Estimates, from a fitted model

For each compound: ML-estimated fundamental gap [eV]; ML-estimated mean atomic volume [Å³]
Se8SiSr3Tl2 1.8, 28
As2FeO7Rb 2.4, 14.6
CGeLa2O7 5.6, 13.1
KSe2Tb 3.0, 29
SrMn0.99Yb0.01O3 2.5, 11.6
AgC4N4O4Rb3 4.0, 18.5
KSe4SmSn 1.9, 31
ClH6O5Rb 6.3, 11.8
BaCu2Ge0.1Sn0.9Se4 1.6, 26
Rb2CdRuBr6Cl2 1.8, 32
RuAs0.95Ge0.05S 1.1, 16.1
Ga6S10F 3.0, 21
Br3CsO13V2 2.5, 16.3
Al1.6Ga0.4O3 7.5, 9.1
HgIn2O4 2.4, 13.7
Ga0.68Sb1.32Se0.3 0.64, 29